Crystal	Symmetry	System	Functional	Result
BaCaCrF7	P2/c	at 300 K	ML-r2SCAN+U	lattice thermal conductivity κ_pure of isotopically pure material 1.25 W m⁻¹ K⁻¹
TiPN3	P21	at 300 K	ML-DFT (r2SCAN)	lattice thermal conductivity κ_pure of isotopically pure material 20.3 W m⁻¹ K⁻¹
Re2PSi4I2	P-1	temperature: 300	ML-r2SCAN+rVV10	Tr(κL)/3 of the isotopically pure material at 300 K (BTE, r2SCAN functional) 8.9 W m⁻¹ K⁻¹
As2Si3O9	I-4	at 300 K	ML-r2SCAN+rVV10	lattice thermal conductivity κ_pure of isotopically pure material 2.64 W m⁻¹ K⁻¹
LiBaMgSiN3	C2/m	-	ML-DFT (r2SCAN)	Tr(κL)/3 of the isotopically pure material at 300 K (BTE, r2SCAN functional) 4.9 W m⁻¹ K⁻¹
Ba2RhTaO6	Fm-3m	at 300 K	ML-DFT (r2SCAN)	lattice thermal conductivity κ_pure of isotopically pure material 10.4 W m⁻¹ K⁻¹
Cu2ZnSnO4	P2/c	-	ML-DFT (r2SCAN)	Tr(κL)/3 of the isotopically pure material at 300 K (BTE, r2SCAN functional) 11.1 W m⁻¹ K⁻¹
K3Cu3P2	R-3m	-	ML-r2SCAN+rVV10	Tr(κL)/3 of the isotopically pure material at 300 K (BTE, r2SCAN functional) 1.21 W m⁻¹ K⁻¹
NaBe4N3	P1	at 300 K	ML-DFT (r2SCAN)	lattice thermal conductivity κ_pure of isotopically pure material 17.9 W m⁻¹ K⁻¹
AlHO	F-43m	temperature: 300	ML-DFT (r2SCAN)	Tr(κL)/3 of the isotopically pure material at 300 K (BTE, r2SCAN functional) 62 W m⁻¹ K⁻¹
BaDy3Cu3Pb2Se9	C2	at 300 K	ML-r2SCAN+rVV10	lattice thermal conductivity κ_pure of isotopically pure material 0.65 W m⁻¹ K⁻¹
Sr4Zr4O11	P1	at 300 K	ML-DFT (r2SCAN)	lattice thermal conductivity κ_pure of isotopically pure material 2.18 W m⁻¹ K⁻¹
Fr2CeBr4Cl2	C2/m	at 300 K	ML-r2SCAN+rVV10	lattice thermal conductivity κ_pure of isotopically pure material 0.39 W m⁻¹ K⁻¹
LiSr2BiSe	P63/mmc	temperature: 300	ML-DFT (r2SCAN)	Tr(κL)/3 of the isotopically pure material at 300 K (BTE, r2SCAN functional) 2.40 W m⁻¹ K⁻¹
ZnInGaTeS3	P1	at 300 K	ML-r2SCAN+rVV10	lattice thermal conductivity κ_pure of isotopically pure material 7.0 W m⁻¹ K⁻¹
AlIn4P5	C2	-	ML-r2SCAN+rVV10	Tr(κL)/3 of the isotopically pure material at 300 K (BTE, r2SCAN functional) 30.8 W m⁻¹ K⁻¹
SrMgAsF	P4/nmm	at 300 K	ML-DFT (r2SCAN)	lattice thermal conductivity κ_pure of isotopically pure material 5.1 W m⁻¹ K⁻¹
RbEu(SeO4)2	P-1	at 300 K	ML-DFT (r2SCAN)	lattice thermal conductivity κ_pure of isotopically pure material 1.12 W m⁻¹ K⁻¹
K2Se2O7	P6/mmm	at 300 K	ML-DFT (r2SCAN)	lattice thermal conductivity κ_pure of isotopically pure material 0.90 W m⁻¹ K⁻¹
yttrium indate	C2/c	at 300 K	ML-DFT (r2SCAN)	lattice thermal conductivity κ_pure of isotopically pure material 7.7 W m⁻¹ K⁻¹
cadmium gallium sulfide	I-4	-	ML-DFT (r2SCAN)	Tr(κL)/3 of the isotopically pure material at 300 K (BTE, r2SCAN functional) 7.5 W m⁻¹ K⁻¹
BaZrHf2O7	C2	at 300 K	ML-DFT (r2SCAN)	lattice thermal conductivity κ_pure of isotopically pure material 3.3 W m⁻¹ K⁻¹
Na3(In12H12)Cl	R-3m	at 300 K	ML-DFT (r2SCAN)	lattice thermal conductivity κ_pure of isotopically pure material 0.79 W m⁻¹ K⁻¹
CaYScTe4	Pnma	temperature: 300	ML-DFT (r2SCAN)	Tr(κL)/3 of the isotopically pure material at 300 K (BTE, r2SCAN functional) 1.86 W m⁻¹ K⁻¹